Estimated by a model fitted to DFT

beta-Ga2O3 [C2/m], Sr on Ga's site next to a vacancy of Ga; ML-estimated HSE06 (remark: shallow levels aren't counted); transition level above valence band (+1/0) 1.3 eV
cubic scandium(III) oxide [Ia-3], pair made of a S substitutional on O and a C substitutional on O; estimated HSE06 (remark: shallow levels aren't counted); transition level above valence band (+4/+2) 2.66 eV
zircon-type hafnium orthosilicate, pair made of a vacancy on the Hf sublattice and a La substitutional on Hf; ML-estimated HSE06 (remark: shallow levels aren't counted); transition level above valence band (-1/-3) 2.02 eV
theta-aluminium oxide, pair made of K in an interstitial position and a N substitutional on O; estimated HSE06 (remark: shallow levels aren't counted); transition level above valence band (+2/+1) 0.79 eV
h-boron nitride, pair made of a Zr substitutional on B and an As substitutional on N; estimated HSE06 (remark: shallow levels aren't counted); transition level above valence band (+2/+1) 0.47 eV
rutile stannic oxide, pair made of a N substitutional on O and a Cl substitutional on O; ML-predicted HSE06 (remark: shallow levels aren't counted); transition level above valence band (+1/0) 1.82 eV
zinc-blende cadmium(II) telluride [F-43m], pair made of a Mo substitutional on Cd and an Ag substitutional on Cd; ML-HSE06 (remark: shallow levels aren't counted); transition level above valence band (+1/0) 0.08 eV
2H-molybdenum(IV) sulfide, pair made of a F substitutional on S and an Ag substitutional on Mo; ML-HSE06 (remark: shallow levels aren't counted); transition level above valence band (-1/-2) 0.93 eV
cubic carbon [Fd-3m], pair made of a Be substitutional and a Be substitutional; surrogate HSE06 (remark: shallow levels aren't counted); transition level above valence band (-1/-2) 3.22 eV
α-quartz silicon dioxide, pair made of a Zn substitutional on Si and an As substitutional on O; ML-predicted HSE06 (remark: shallow levels aren't counted); transition level above valence band (+4/+3) 0.06 eV
zinc-blende gallium(III) arsenide [F-43m], pair made of Cl in an interstitial position and an As antisite on the Ga site; ML-estimated HSE06 (remark: shallow levels aren't counted); transition level above valence band (+1/0) 0.9 eV
CuAu-I ordered InGaAs2 [P-4m2], Al on Ga's site next to Fe on In's site, an ordered alloy; ML-HSE06 (remark: shallow levels aren't counted); transition level above valence band (0/-1) 0.4 eV
monoclinic zirconium oxide, pair made of interstitial O and a Zn substitutional on Zr; surrogate HSE06 (remark: shallow levels aren't counted); transition level above valence band (0/-2) 1.71 eV
cubic boron monoarsenide, pair made of a vacancy on the As sublattice and a W substitutional on B; ML-predicted HSE06 (remark: shallow levels aren't counted); transition level above valence band (+1/0) 0.97 eV
4H-SiC [P63mc], Sb on C's site next to interstitial O; ML-predicted HSE06 (remark: shallow levels aren't counted); transition level above valence band (+3/+1) 0.21 eV
CaF2 [Fm-3m], Sc on Ca's site next to interstitial Be; ML-HSE06 (remark: shallow levels aren't counted); transition level above valence band (+1/0) 8.33 eV
diamond cubic Si [Fd-3m], Cl on Si's site next to S on Si's site; ML-HSE06 (remark: shallow levels aren't counted); transition level above valence band (+1/0) 0.98 eV
monoclinic hafnium dioxide, pair made of C in an interstitial position and a W substitutional on Hf; surrogate HSE06 (remark: shallow levels aren't counted); transition level above valence band (0/-1) 3.61 eV
zinc-blende GaP [F-43m], interstitial Co next to interstitial Cu; ML-estimated HSE06 (remark: shallow levels aren't counted); transition level above valence band (0/-1) 2.21 eV
hexagonal germanium oxide, pair made of a Mg substitutional on Ge and a Fe substitutional on Ge; ML-estimated HSE06 (remark: shallow levels aren't counted); transition level above valence band (-2/-3) 4.99 eV
monoclinic ordered Hf$_{0.5}$Zr$_{0.5}$O$_{2}$ [Pc], pair made of a vacancy on the O sublattice and a W substitutional on Zr, ordered arrangement of the alloy atoms; ML-predicted HSE06 (remark: shallow levels aren't counted); transition level above valence band (+2/+1) 3.49 eV
bixbyite yttrium(III) oxide, pair made of Ni in an interstitial position and a La substitutional on Y; ML-estimated HSE06 (remark: shallow levels aren't counted); transition level above valence band (+3/+2) 0.56 eV
monoclinic indium gallium zinc oxide [P2/m], pair made of a Zn antisite on the Ga site and a Na substitutional on Ga, ordered arrangement of the alloy atoms; surrogate HSE06 (remark: shallow levels aren't counted); transition level above valence band (-1/-2) 1.14 eV
zinc-blende ZnSe, pair made of a Sn substitutional on Zn and an In substitutional on Zn; estimated HSE06 (remark: shallow levels aren't counted); transition level above valence band (+3/+1) 1.22 eV